Calculated results with some random noise added

At the approximate r2SCAN meta-GGA level, the gallium–vacancy pair moving on the indium sublattice in InP (indium monophosphide) (charge state -3) shows a migration barrier for 3D percolation of 2.11 eV.

According to approximate r2SCAN meta-GGA, Zr migration by the interstitial mechanism in BeO (P63mc) (wurtzite, charge +4) (remark: In r2SCAN a form with the displaced host atom further from the guest, or the host further rearranged, lies up to 0.1 eV below the lowest compact form) has a migration barrier for 3D percolation of 2.34 eV.

According to approximate r2SCAN meta-GGA, Br migration by the interstitial mechanism in Cu2O (Pn-3m) (cuprite, charge +1) (remark: The lowest form's or the saddle's largest moves, in the smaller cell and then in HSE06, add up to over 0.8 Å, so HSE06's value is less sure; At the lowest form the closed shell isn't the lowest electronic state; In r2SCAN, at the lowest form, the triplet lies only +0.01 eV from the closed shell before it relaxes, and no path was calculated in it) has a migration barrier for 3D percolation of 0.22 eV.

At the approximate HSE06 hybrid DFT level, Caᵢ diffusion in β-gallia (C2/m) (charge state +2) shows a migration barrier along [0 1 0] of 0.27 eV.

At the approximate r2SCAN meta-GGA level, Znᵢ diffusion in garnet Y₃Al₅O₁₂ (Ia-3d) (charge state +2) shows a migration barrier for 3D percolation of 0.62 eV.